Within ML-r2SCAN meta-GGA, orthorhombic Sr₂Ca₃Sn₁₂Ir₄Pd₂ (Cmcm) is found to have a reflectance at a wavelength of 650 nm of 48.7 %.
monoclinic Mn₂₄VPd₃Ru₅Rh₁₅ (Pm) was studied in ML-r2SCAN meta-GGA, where its reflectance at a wavelength of 650 nm equals 58.9 %.
Within ML-r2SCAN meta-GGA, rhombohedral TiRuC₂ (R3m) is found to have a reflectance at a wavelength of 650 nm of 52.6 %.
rhombohedral Hf₈C₄ON₃ (R-3m) was studied in ML-r2SCAN meta-GGA, where its reflectance at a wavelength of 650 nm equals 74.3 %.
Within ML-r2SCAN meta-GGA, orthorhombic La₆Hf₅Sn (Immm) is found to have a reflectance at a wavelength of 650 nm of 63.4 %.
Within ML-r2SCAN meta-GGA, monoclinic Cu₈Ni₉Sn₄ (P2/m) is found to have a reflectance at a wavelength of 650 nm of 59.8 %.
Within ML-r2SCAN meta-GGA, orthorhombic Ni₄Se₂F (Cmcm) is found to have a reflectance at a wavelength of 650 nm of 55.8 %.
Within ML-r2SCAN meta-GGA, orthorhombic Y₂Au₃Si (Fmmm) is found to have a reflectance at a wavelength of 650 nm of 60.8 %.
Within ML-r2SCAN meta-GGA, tetragonal Si₂B₄Ir₅Pt₅ (I4/mcm) is found to have a reflectance at a wavelength of 650 nm of 52.8 %.
Rh3MnBi4 (Cm) was studied in ML-r2SCAN meta-GGA, where its reflectance at a wavelength of 650 nm equals 55.4 %.
Within ML-r2SCAN meta-GGA, tetragonal Ti₂Au₄GaAl (P4/mmm) is found to have a reflectance at a wavelength of 650 nm of 49.4 %.
orthorhombic Ba₄NiCu₃ (Pmm2) was studied in ML-r2SCAN meta-GGA, where its reflectance at a wavelength of 650 nm equals 53.1 %.
Sc2V2C3 (C2/m) was studied in ML-r2SCAN meta-GGA, where its reflectance at a wavelength of 650 nm equals 46.0 %.
Within ML-r2SCAN meta-GGA, triclinic Nb₁₄SeSb (P1) is found to have a reflectance at a wavelength of 650 nm of 61.4 %.
tetragonal Li₄In₄Sn (I4/mmm) was studied in ML-r2SCAN+rVV10, where its reflectance at a wavelength of 650 nm equals 76.4 %.
Within ML-r2SCAN meta-GGA, Ca3Pt2Sn3 (Cmcm) is found to have a reflectance at a wavelength of 650 nm of 46.5 %.
Sr3Ag3Ga8 (Immm) was studied in ML-r2SCAN meta-GGA, where its reflectance at a wavelength of 650 nm equals 59.3 %.
monoclinic Ni₃Ir₂ (C2/m) was studied in ML-r2SCAN meta-GGA, where its reflectance at a wavelength of 650 nm equals 73.2 %.
Within ML-r2SCAN meta-GGA, tetragonal NiPdN (P4₂/mmc) is found to have a reflectance at a wavelength of 650 nm of 51.3 %.
Y3Al2Fe7Cu15Si9 (P-3m1) was studied in ML-r2SCAN meta-GGA, where its reflectance at a wavelength of 650 nm equals 54.2 %.
Within ML-r2SCAN+rVV10, PdAs2 (Pa-3) is found to have a reflectance at a wavelength of 650 nm of 58.0 %.
Within ML-r2SCAN meta-GGA, orthorhombic YZnAg₃IrC (Pbam) is found to have a reflectance at a wavelength of 650 nm of 56.1 %.
Within ML-r2SCAN meta-GGA, tetragonal MgZrRuCo (P4mm) is found to have a reflectance at a wavelength of 650 nm of 51.9 %.
Cu2TaPtO6 (Fm-3m) was studied in ML-r2SCAN meta-GGA, where its reflectance at a wavelength of 650 nm equals 17.6 %.
Co4Cu3 (R3) was studied in ML-r2SCAN meta-GGA, where its reflectance at a wavelength of 650 nm equals 66.4 %.
monoclinic Ba₅Zn₇Ga₄Ag₅ (Cm) was studied in ML-r2SCAN meta-GGA, where its reflectance at a wavelength of 650 nm equals 59.4 %.
tetragonal Mg₈Sc₆Co₅Ni (P-42m) was studied in ML-r2SCAN meta-GGA, where its reflectance at a wavelength of 650 nm equals 56.8 %.
Within ML-r2SCAN meta-GGA, Sc3Mg2Ge3 (Immm) is found to have a reflectance at a wavelength of 650 nm of 51.5 %.
Within ML-r2SCAN meta-GGA, HoNi4Cd (F-43m) is found to have a reflectance at a wavelength of 650 nm of 68.0 %.
Within ML-r2SCAN meta-GGA, orthorhombic ScGa₂CuRhAu₅ (Pmmm) is found to have a reflectance at a wavelength of 650 nm of 60.8 %.
Within ML-r2SCAN meta-GGA, tetragonal LaZrCuGa₂ (P4₂/mmc) is found to have a reflectance at a wavelength of 650 nm of 52.3 %.
orthorhombic Sr₃Au₄Zn₄ (Immm) was studied in ML-r2SCAN meta-GGA, where its reflectance at a wavelength of 650 nm equals 68.0 %.